Surrogate-model predictions

ML-estimated r2SCAN+rVV10 predicts that BeS(110) covered by Pt₂Ge₃(100) (remark: this method failed a lab check: work of separation) has a work of separation of 0.78 J/m².
ML-estimated r2SCAN+rVV10 predicts that CuAl(001) covered by SrGa₄(103) has a work of separation of 2.08 J/m².
ML-estimated r2SCAN+rVV10 predicts that Pd₃Sn(110) covered by NbRu(101) has a work of separation of 3.81 J/m².
ML-estimated r2SCAN+rVV10 predicts that an Al(001) coating on Al-terminated Ti₂AlC(0001) (remark: this method has passed no lab check, and failed one on pairs that react) has a work of separation of 2.19 J/m².
ML-estimated r2SCAN+rVV10 gives ErSb(100) covered by MoB₂(10-14) a work of separation of 1.83 J/m².
ML-estimated r2SCAN+rVV10 predicts that Fd-3m LuRh2(100) on P-62m TaN(10-11) has a work of separation of 3.43 J/m².
ML-estimated r2SCAN+rVV10 gives Os(0001) on VN(001) (rock salt structure) (remark: this method has passed no lab check, and failed one on pairs that react) a work of separation of 2.85 J/m².
ML-estimated r2SCAN+rVV10 predicts that R-3c NdAlO3(01-12) on Pnma MoO3(100) has a work of separation of 1.23 J/m².
ML-estimated r2SCAN+rVV10 gives CsN₃(110) covered by PdHg(101) (remark: this method failed a lab check: work of separation) a work of separation of 0.2 J/m².
ML-estimated r2SCAN+rVV10 predicts that Li₂CN₂(101) covered by TbHg(100) (remark: this method failed a lab check: work of separation) has a work of separation of 0.87 J/m².
ML-estimated r2SCAN+rVV10 gives Nb(110) on N-ended Ta2N(0001) (ε-Fe2N structure) (remark: this method has passed no lab check, and failed one on pairs that react) a work of separation of 4.76 J/m².
ML-estimated r2SCAN+rVV10 gives P213 CoSi(100) on R-3m RbSmSe2(0001) (remark: this method failed a lab check: work of separation) a work of separation of 0.36 J/m².
ML-estimated r2SCAN+rVV10 gives Zr₅Al₃C(10-10) covered by Ru(10-10) a work of separation of 4.71 J/m².
ML-estimated r2SCAN+rVV10 predicts that LuNiSb(110) covered by SiSe₂(010) has a work of separation of 0.75 J/m².
ML-estimated r2SCAN+rVV10 predicts that R-3m GeSb2Te4(0001) on P3121 Te(10-10) has a work of separation of 0.24 J/m².
ML-estimated r2SCAN+rVV10 gives tetragonal ZrO₂(100) covered by Sr(0001) (remark: this method failed a lab check: work of separation) a work of separation of 1.3 J/m².
ML-estimated r2SCAN+rVV10 gives HfS₂(0001) covered by PbTe(110) a work of separation of 0.38 J/m².
ML-estimated r2SCAN+rVV10 predicts that Ta₄N₅(100) covered by Hf₃AlN(010) has a work of separation of 3.78 J/m².
ML-estimated r2SCAN+rVV10 predicts that MgBe₂N₂(0001) covered by Ta₅Si₃(110) (remark: this method failed a lab check: work of separation) has a work of separation of 2.37 J/m².
ML-estimated r2SCAN+rVV10 gives CaS(100) covered by YNi₂(100) (remark: this method failed a lab check: work of separation) a work of separation of 1.09 J/m².
ML-estimated r2SCAN+rVV10 predicts that HfSiS(001) covered by CuTe(001) has a work of separation of 0.32 J/m².
ML-estimated r2SCAN+rVV10 gives Nb₃S₄(10-10) covered by In(001) a work of separation of 1.47 J/m².
ML-estimated r2SCAN+rVV10 gives Pd(110) covered by Hf₃AlN(010) a work of separation of 5.61 J/m².
ML-estimated r2SCAN+rVV10 gives Im-3m W(110) on P42/mnm GeO2(100) (remark: this method failed a lab check: work of separation) a work of separation of 2.97 J/m².